# Estimates from a network trained on simulations (not first-principles results)

With ML-r2SCAN, we obtain for TiCo4Sn (space group No. 216) an incompressibility of 167 GPa.
Calculations on Mn3MgAu8S2 (space group No. 166) with ML-r2SCAN yield an incompressibility of 103 GPa.
Calculations on Pb2WMnS8 (space group No. 82) with ML-r2SCAN+rVV10 yield an incompressibility of 29.2 GPa.
With ML-r2SCAN, we obtain for Y2Sc2BiSbS2 (space group No. 44) an incompressibility of 76 GPa.
With ML-r2SCAN+U, we obtain for Mn8Cr4Ge7O24 (space group No. 164) an incompressibility of 149 GPa.
Calculations on Sb16S3 (space group R-3m) with ML-r2SCAN+D4 yield an incompressibility of 34.9 GPa.
Calculations on La4Zn8Fe6Si3Pd16 (space group C2/m) with ML-r2SCAN yield an incompressibility of 127 GPa.
Calculations on La2Ir3GaSi4 (space group No. 115) with ML-r2SCAN yield an incompressibility of 152 GPa.